Task: estimate the ML-r2SCAN meta-GGA result for monoclinic La6Zr3Ga2GeO20 (#8).
Answer: effective hole mass 3 mₑ

Q: What does ML-r2SCAN+rVV10 give for K2OsCl4F2 (C2/c)?
A: The effective hole mass is 5 mₑ.

Task: estimate the ML-r2SCAN+U result for monoclinic Ce2CoMnO6 (cerium cobalt manganese oxide) (#14).
Answer: effective hole mass 2.5 mₑ

Task: estimate the ML-r2SCAN+rVV10 result for Ag2ZrBr4F2 (C2/m).
Answer: effective hole mass 1.3 mₑ

Q: What does ML-r2SCAN+rVV10 give for triclinic SbBTe3 (#2)?
A: The effective hole mass is 0.5 mₑ.

Task: estimate the ML-r2SCAN+rVV10 result for tetragonal Fr2TlSn2Br7 (francium thallium tin bromide) (#139).
Answer: effective hole mass 0.17 mₑ

Q: What does ML-HSE06 with spin-orbit coupling where it matters, averaged at 300 K, over all directions give for monoclinic NaCdGaS3 (sodium cadmium gallium sulfide) (#8)?
A: The HSE06 mean hole effective mass mh* is 1.0 mₑ.

Task: estimate the ML-r2SCAN meta-GGA result for triclinic Li3Tl2RhO6 (lithium thallium rhodium oxide) (#1).
Answer: effective hole mass 3 mₑ

Task: estimate the ML-r2SCAN meta-GGA result for K2Na2TiO4 (C2/m).
Answer: effective hole mass 9 mₑ

Task: estimate the ML-r2SCAN+rVV10 result for monoclinic RbNaAgSb (rubidium sodium silver antimonide) (#11).
Answer: effective hole mass 1.3 mₑ

Task: estimate the ML-r2SCAN+rVV10 result for monoclinic C4H16MgBr2N8O4 (#14).
Answer: effective hole mass 7 mₑ

Q: What does ML-r2SCAN meta-GGA give for monoclinic K4Pr2GeTeSe2S5 (#3)?
A: The effective hole mass is 1.2 mₑ.

Q: What does ML-r2SCAN meta-GGA give for orthorhombic Ba6Fe(CN2)2N3 (#18)?
A: The effective hole mass is 5 mₑ.

Q: What does ML-r2SCAN+rVV10 give for monoclinic CsAsSe2 (#14)?
A: The effective hole mass is 2.2 mₑ.

Task: estimate the ML-r2SCAN+U result for orthorhombic CuNbCO4 (#74).
Answer: effective hole mass 2.6 mₑ

Task: estimate the ML-r2SCAN meta-GGA result for triclinic Cr11MoO36 (chromium molybdenum oxide) (#1).
Answer: effective hole mass 19 mₑ

Task: estimate the ML-r2SCAN meta-GGA result for K3V5O14 (P-1).
Answer: effective hole mass 14 mₑ

Task: estimate the ML-r2SCAN+rVV10 result for monoclinic Li5ZrAtBr8 (#9).
Answer: effective hole mass 2.0 mₑ

Q: What does ML-r2SCAN+U+rVV10 give for Cr3Bi2I10Br5 (Amm2)?
A: The effective hole mass is 1.7 mₑ.

Q: What does ML-r2SCAN meta-GGA give for monoclinic zirconium nitride fluoride (#11)?
A: The effective hole mass is 0.9 mₑ.

Q: What does ML-r2SCAN+rVV10 give for rhombohedral Ra2HOBr (#155)?
A: The effective hole mass is 5 mₑ.

Q: What does ML-r2SCAN, averaged at 300 K, over all directions give for trigonal Ba3Sc2UO9 (barium scandium uranium oxide) (#164)?
A: The ⟨mh*⟩ is 1.9 mₑ.

Q: What does ML-HSE06 with spin-orbit coupling where it matters, averaged at 300 K, over all directions give for orthorhombic GaPoBr (#58)?
A: The HSE06 mean hole effective mass mh* is 0.5 mₑ.

Task: estimate the ML-r2SCAN+rVV10 result for C14H15PO5 (P1).
Answer: effective hole mass 9 mₑ